Au (space group Fm-3m), dilute Sr solute by ML-r2SCAN -> heat of solution ΔH_sol from the pure element -1.39 eV